A fitted model's guesses for real and hypothetical materials.

At the ML-RPBE level, a monoclinic Pu3Sc12Ga3Rh8(10-1) slab (Pm, No. 6) shows a DFT-RPBE adsorption energy E_ads of N of -1.8 eV.
According to ML-RPBE, the (001) surface of LaAgIn5 (P4/mmm) has an E_ads of OH (RPBE) of -0.2 eV.
According to ML-DFT-r2SCAN, an orthorhombic Sc6Ru5Cu(121) slab (Immm, No. 71) has an E_ads of H2O (r2SCAN) of -1.0 eV.
According to ML-DFT-r2SCAN, the (110) surface of ScIr2 (I4/mmm) has an adsorption energy E_ads of H at the r2SCAN level of -0.9 eV.
According to ML-RPBE, the (102) surface of Dy3Hg4Cd (P4/mmm) has a DFT-RPBE adsorption energy E_ads of O of -2.2 eV.
According to ML-DFT-r2SCAN, an orthorhombic Hf3GaO(111) slab (Cmcm, No. 63) has an adsorption energy E_ads of H at the r2SCAN level of -1.3 eV.
According to an ML model of the study of adsorption in HSE06+D4 (starting from r2SCAN+rVV10's structures), an orthorhombic Co7ReSi16(101) slab (P222, No. 16) has a hydrogen adsorption energy E_ads at the HSE06-D4 level of -0.7 eV.
At the ML-DFT-r2SCAN level, a rhombohedral MnSbTe2(01-15) slab (R-3m, No. 166) shows an E_ads of OOH (r2SCAN) of 3.7 eV.
At the ML-RPBE level, the (001) surface of HfZr5P6 (C2/m) shows a DFT-RPBE adsorption energy E_ads of H of -0.4 eV.
At the ML model of the study of adsorption in HSE06+D4 (starting from r2SCAN's structures) level, the (20-1) surface of Sr3Zn2As4 (C2/m) shows a hydrogen adsorption energy E_ads at the HSE06-D4 level of -0.1 eV.
At the ML-RPBE level, a trigonal Ca2In6Sn(10-12) slab (P-3m1, No. 164) shows an E_ads of OH (RPBE) of -0.9 eV.
At the ML-DFT-r2SCAN level, a tetragonal Ti5AlSn2(110) slab (I4/mcm, No. 140) shows an adsorption energy E_ads of S at the r2SCAN level of -3.8 eV.
According to ML-RPBE, a cubic MnRh3V4O12(111) slab (Im-3, No. 204) has a DFT-RPBE adsorption energy E_ads of H of -0.6 eV.
At the ML-RPBE level, the (120) surface of TiMoCr2Si2 (Pmn21) shows a DFT-RPBE adsorption energy E_ads of N of -1.7 eV.
At the ML model of the study of adsorption in HSE06 (starting from r2SCAN's structures) level, the (100) surface of PtIn6Ga2O8 (Fm-3m) shows an E_ads(F) from HSE06 of -0.1 eV.
At the ML model of the study of adsorption in HSE06+D4 (starting from r2SCAN's structures) level, the (101) surface of UCoB (Pnma) shows a sulfur adsorption energy E_ads at the HSE06-D4 level of -3.1 eV.
At the ML-RPBE level, the (102) surface of LaRhAsO (P4/nmm) shows an E_ads of CO (RPBE) of -1.0 eV.
According to ML-BEEF-vdW, on RPBE's structures, a monoclinic Ba4RhAu(011) slab (P21/c, No. 14) has a BEEF-vdW hydrogen adsorption energy E_ads of -0.5 eV.
At the ML-BEEF-vdW, on RPBE's structures level, the (001) surface of Y3CuGe3 (C2/m) shows a BEEF-vdW oxygen adsorption energy E_ads of -1.7 eV.
At the ML-DFT-r2SCAN level, an orthorhombic Ca3Cu4Pb4(100) slab (Immm, No. 71) shows an adsorption energy E_ads of H at the r2SCAN level of -0.4 eV.
At the ML model of the study of adsorption in HSE06 (starting from r2SCAN's structures) level, the (001) surface of MnRu4SiB2 (I4/mcm) shows a CO adsorption energy (HSE06) of -2.0 eV.
According to ML-RPBE, a tetragonal Nb6PtGe(113) slab (P-4m2, No. 115) has an E_ads of CO (RPBE) of -2.3 eV.
According to ML-RPBE, a rhombohedral Ba3Au2(0001) slab (R-3m, No. 166) has a DFT-RPBE adsorption energy E_ads of H of -0.3 eV.
According to an ML model of the study of adsorption in HSE06+D4 (starting from r2SCAN's structures), the (015) surface of BaTb2NiO5 (Immm) has an E_ads of OH (HSE06+D4) of 0.1 eV.
According to ML-RPBE, a rhombohedral BaPtCu2(01-18) slab (R3m, No. 160) has an E_ads of CO (RPBE) of -1.2 eV.
At the ML model of the study of adsorption in HSE06 (starting from r2SCAN's structures) level, an orthorhombic Rh2GeIn(110) slab (Pmc21, No. 26) shows a CO adsorption energy (HSE06) of -1.6 eV.
According to ML-DFT-r2SCAN, a triclinic Ti7Te12(010) slab (P-1, No. 2) has an E_ads of CH3 (r2SCAN) of 0.3 eV.
According to ML-RPBE, a tetragonal ZrTaRu2(111) slab (P4/mmm, No. 123) has a DFT-RPBE adsorption energy E_ads of H of -0.7 eV.
According to ML-RPBE, a tetragonal Hf3ZrTa2Sn6Pd6(102) slab (P4mm, No. 99) has a DFT-RPBE adsorption energy E_ads of C of 1.8 eV.
At the ML-RPBE level, a tetragonal VMn4Nb8(213) slab (I4/mmm, No. 139) shows a DFT-RPBE adsorption energy E_ads of N of -2.3 eV.
According to an ML model of the study of adsorption in HSE06+D4 (starting from r2SCAN's structures), a tetragonal Pd3Co4Ga(100) slab (P4/mmm, No. 123) has a chlorine adsorption energy E_ads at the HSE06-D4 level of -1.5 eV.
According to ML-DFT-r2SCAN, a tetragonal ZrScAs(001) slab (P4/nmm, No. 129) has an E_ads of CO (r2SCAN) of -1.6 eV.